Machine-learning estimates, not calculations

[ML-estimated HSE06] c-Si, Pd on Si's site next to Pd on Si's site (remark: shallow levels aren't counted): transition level above valence band (+2/+1) = 0.05 eV
[estimated HSE06] zinc-blende ZnSe, Mg-on-Zn substitution and the Li-on-Zn substitution on neighbouring sites (remark: shallow levels aren't counted): transition level above valence band (0/-1) = 0.01 eV
[surrogate HSE06] rhombohedral LaAlO3, La vacancy and the Ta_Al substitutional defect side by side (remark: shallow levels aren't counted): +2/+1 thermodynamic level (from VBM) = 0.21 eV
[ML-estimated HSE06] alpha-quartz SiO2 (P3221), Ca on Si's site next to interstitial O (remark: shallow levels aren't counted): position of the -1/-2 level above the VBM = 4.29 eV
[ML-estimated HSE06] zinc-blende CdTe, complex of C on the Te site and an extra, interstitial Ni atom (remark: shallow levels aren't counted): -1/-2 ionization level above the VBM = 1.14 eV
[ML-predicted HSE06] monoclinic Ga2O3, extra H atom between lattice sites next to Si on the O sublattice (remark: shallow levels aren't counted): ε(+3/+1) above the valence band maximum = 2.18 eV
[ML-predicted HSE06] cubic Sc2O3, one B atom in place of a host Sc atom as a nearest neighbour of a single Zr atom replacing Sc (remark: shallow levels aren't counted): position of the +3/+2 level above the VBM = 0.07 eV
[estimated HSE06] bulk 2H-MoS2, F atom occupying a S site paired with Mg in place of one Mo atom (remark: shallow levels aren't counted): transition level above valence band (0/-1) = 0.21 eV
[estimated HSE06] 2H-WSe2, B at a site normally held by W next to the Sr_W substitutional defect (remark: shallow levels aren't counted): E(+1/0) − E_VBM = 0.05 eV
[ML-HSE06] zinc-blende AlAs, nearest-neighbour pair of S occupying one As site and a vacant As site (remark: shallow levels aren't counted): 0/-1 level relative to the VBM = 2.08 eV
[ML-HSE06] wurtzite AlN, B on Al's site next to Mo on Al's site (remark: shallow levels aren't counted): transition level above valence band (+2/+1) = 1.95 eV
[ML-HSE06] HfO2 (Pca21), Mo replacing a Hf atom beside Mo on the Hf site (remark: shallow levels aren't counted): energy of the +3/+2 transition above the valence band top = 2.52 eV
[surrogate HSE06] A-La2O3, Sc occupying one La site next to As on the La sublattice (remark: shallow levels aren't counted): energy of the +2/0 transition above the valence band top = 2.63 eV
[ML-HSE06] rutile TiO2, Zn on Ti's site next to interstitial Cl (remark: shallow levels aren't counted): location of ε(-2/-3) above the valence band edge = 2.99 eV
[estimated HSE06] alpha-GaN, single Ga vacancy and the Li-on-Ga substitution side by side (remark: shallow levels aren't counted): ε(0/-1) − E_V = 1.27 eV
[ML-estimated HSE06] monoclinic ZrO2, nearest-neighbour configuration of an extra Co atom between lattice sites and F at an interstitial site (remark: shallow levels aren't counted): thermodynamic charge transition level (+3/+2) from the valence band = 0.66 eV
[ML-HSE06] HfZrO4 (Pc), complex of an Al_Zr substitution and a zirconium vacancy, an ordered alloy (remark: shallow levels aren't counted): (0/-1) level measured from the valence band maximum = 1.21 eV
[ML-HSE06] rutile SnO2, complex of a Hf atom occupying a Sn site and substitutional Zr on the Sn sublattice (remark: shallow levels aren't counted): +1/0 level, VBM-referenced = 0.3 eV
[surrogate HSE06] HfSiO4 (I41/amd), complex of a Fe atom occupying a Hf site and Fe at a Hf site (remark: shallow levels aren't counted): ε(-2/-3) referenced to the valence band edge = 4.63 eV
[estimated HSE06] wurtzite ZnO (P63mc), interstitial Cr next to interstitial Zn (remark: shallow levels aren't counted): ε(+3/+2) referenced to the valence band edge = 1.12 eV
[ML-predicted HSE06] rock-salt MgO, Ti on Mg's site next to interstitial Li (remark: shallow levels aren't counted): +2/+1 thermodynamic level (from VBM) = 4.33 eV
[ML-estimated HSE06] Si2N2O (Cmc21), Re on Si's site next to Sn on Si's site (remark: shallow levels aren't counted): energy of the +2/+1 transition above the valence band top = 0.89 eV
[surrogate HSE06] α-Al2O3, nearest-neighbour pair of C substituting for Al and Mo at a site normally held by Al (remark: shallow levels aren't counted): -4/-5 level, VBM-referenced = 7.8 eV
[ML-predicted HSE06] cubic GaAs, complex of a vanadium interstitial defect and a copper interstitial defect (remark: shallow levels aren't counted): (2+/+) double donor level above the valence band = 0.79 eV